ML estimates for possibly hypothetical materials (not simulated directly).

With ML-r2SCAN+rVV10, we obtain for melt-quenched amorphous GeTeSe (atomic ratio Ge:Te:Se = 27:19:54) (remark: a learned potential made the glass) a tensile modulus of 15.6 GPa.